Estimated by a model fitted to DFT

surrogate r2SCAN+rVV10 predicts that orthorhombic InS(101)/cubic CdSe(110) has a work of separation of 0.39 J/m².
surrogate r2SCAN+rVV10 predicts that tetragonal BaNb7O9(001)/orthorhombic YGe(001) has a work of separation of 1.5 J/m².
surrogate r2SCAN+rVV10 gives tetragonal Ti2N(110)/rhombohedral Ni3C(10-14) a work of separation of 5.57 J/m².
surrogate r2SCAN+rVV10 predicts that C49 ZrSi2(021)/monoclinic Cu6Sn5(001) has a work of separation of 1.94 J/m².
surrogate r2SCAN+rVV10 gives CrSi2-type NbGe2(0001)/tetragonal SnO2(101) (remark: this method failed a lab check: work of separation) a work of separation of 2.18 J/m².
surrogate r2SCAN+rVV10 gives R3m NiS(11-20) on Pnma Cs2S(001) (remark: this method failed a lab check: work of separation) a work of separation of 0.64 J/m².
surrogate r2SCAN+rVV10 gives cubic Ir(100)/cubic TbHg(100) a work of separation of 4.85 J/m².
surrogate r2SCAN+rVV10 predicts that Cu3Au-type NbIr3(100)/tetragonal ZrSiS(001) has a work of separation of 2.64 J/m².
surrogate r2SCAN+rVV10 gives cubic Sc4C3(100)/t-ZrO2(001) a work of separation of 2.01 J/m².
surrogate r2SCAN+rVV10 predicts that cubic Cu3Au(111)/hexagonal LiPd(0001) has a work of separation of 3.06 J/m².
surrogate r2SCAN+rVV10 predicts that Im-3m Cr(100) on Pm-3m BaSnO3(100) (remark: this method failed a lab check: work of separation) has a work of separation of 2.86 J/m².
surrogate r2SCAN+rVV10 gives cubic HfRu(110)/face-centered cubic Pb(100) a work of separation of 2.1 J/m².
surrogate r2SCAN+rVV10 predicts that hexagonal MnAs(10-10)/tetragonal TiAl(101) has a work of separation of 2.29 J/m².
surrogate r2SCAN+rVV10 gives P63/mmc Dy(0001) on Fm-3m Rb2Se(111) (remark: this method failed a lab check: work of separation) a work of separation of 0.5 J/m².
surrogate r2SCAN+rVV10 gives orthorhombic CuSe2(010)/B35 CoSn(20-21) a work of separation of 1.41 J/m².
surrogate r2SCAN+rVV10 predicts that the Cu3Au(111)/HfSiO4(100) interface (remark: this method failed a lab check: a work of adhesion's change between two substrates) has a work of separation of 0.77 J/m².
surrogate r2SCAN+rVV10 predicts that rhombohedral RbIO3(11-20)/cubic PbSe(100) has a work of separation of 0.42 J/m².
surrogate r2SCAN+rVV10 predicts that P63/mmc Zn(0001) on P4/mmm CuAu(101) has a work of separation of 2.09 J/m².
surrogate r2SCAN+rVV10 gives C2/m Ni3Sn4(100) on I4/mmm Mn2Au(103) a work of separation of 2.57 J/m².
surrogate r2SCAN+rVV10 gives hexagonal InGaO3(11-20)/monoclinic Ga2O3(100) a work of separation of 1.11 J/m².
surrogate r2SCAN+rVV10 predicts that I4/m Zr5Te4(110) on P4/mmm FePt(001) has a work of separation of 2.11 J/m².
surrogate r2SCAN+rVV10 gives orthorhombic AuSn4(010)/cubic AgBr(100) (remark: this method failed a lab check: work of separation) a work of separation of 0.55 J/m².
surrogate r2SCAN+rVV10 predicts that I4/mmm Dy2O2Te(103) on P63/mmc CaIn2P2(10-10) has a work of separation of 0.68 J/m².
surrogate r2SCAN+rVV10 predicts that Cmcm CrB(111) on Pm-3m BaMoO3(100) has a work of separation of 2.49 J/m².
surrogate r2SCAN+rVV10 predicts that orthorhombic Y4C5(110)/δ-TaNi3(001) has a work of separation of 2.97 J/m².
surrogate r2SCAN+rVV10 predicts that marcasite-type NiSb2(010)/cubic Ni3Ge(100) has a work of separation of 2.89 J/m².
surrogate r2SCAN+rVV10 predicts that P-3m1 CaZn2As2(0001) on Cmcm BaZnOS(011) has a work of separation of 0.84 J/m².
surrogate r2SCAN+rVV10 predicts that P21/m Pt6Si5(001) on R-3 Ba2BiSbO6(10-14) (remark: this method failed a lab check: work of separation) has a work of separation of 1.61 J/m².
surrogate r2SCAN+rVV10 predicts that cubic Co2MnSi(111)/monoclinic Y2Si2O7(110) (remark: this method failed a lab check: work of separation) has a work of separation of 1.53 J/m².
surrogate r2SCAN+rVV10 predicts that D0a Cu3Al(100)/cubic ZnSe(110) (remark: this method failed a lab check: work of separation) has a work of separation of 0.9 J/m².
surrogate r2SCAN+rVV10 gives cubic Nb3Ge(111)/trigonal CaCd2P2(0001) (remark: this method failed a lab check: work of separation) a work of separation of 2.65 J/m².
surrogate r2SCAN+rVV10 gives In(101) on TiSi2(001) (C49 structure) (remark: this method has passed no lab check, and failed one on pairs that react) a work of separation of 1.45 J/m².